Rough figures, taken from calculations and perturbed at random.

For the yttrium-yttrium pair (Y_Sn–Y_Sn) in tetragonal SnO, the approximate HSE binding energy (positive if they attract) (between neutral defects) is about 1.1 eV.
The table lists the approximate HSE binding energy (positive if they attract) (between neutral defects) for the fluorine-fluorine pair (F_O–F_O) in rutile TiO2 (P42/mnm) (remark: sensitive to the host's soft mode) as -0.2 eV.
The binding energy (positive if they attract) (between neutral defects) obtained with approximate HSE for the lanthanum-nitrogen pair (La_Zr–N_O) in ZrSiO4 (I41/amd) is about 1.56 eV.
Using approximate HSE, we find that the binding energy (positive if they attract) (between neutral defects) for Li on Al's site next to Y on Al's site in wurtzite AlN (P63mc) is about 0.1 eV.
Within the approximate HSE approximation, the binding energy (positive if they attract) (between neutral defects) for the oxygen-tin pair (O_As–Sn_Ga) in zinc-blende GaAs (F-43m) takes the value about 1.6 eV.
Evaluating the binding energy (positive if they attract) (between neutral defects) for the arsenic-beryllium pair (As_Ga–Be_Ga) in cubic GaAs with approximate HSE gives 1.0 eV.
The value we adopt for the approximate HSE binding energy (positive if they attract) (between neutral defects) of the boron-zirconium pair (B_Si–Zr_Si) in alpha-quartz SiO2 (P3221) is 0.3 eV.
Turning to Ti on In's site next to interstitial O in bixbyite In2O3 (Ia-3), the approximate HSE binding energy (positive if they attract) (between neutral defects) amounts to 0.24 eV.
The table lists the approximate HSE binding energy (positive if they attract) (between neutral defects) for the calcium-sulfur pair (Ca_Al–S_N) in w-AlN as 4.96 eV.
With exchange and correlation described by approximate HSE, the binding energy (positive if they attract) (between neutral defects) for the silver-hydrogen pair (Ag_Zn–H_i) in wurtzite ZnO (P63mc) is 1.7 eV.
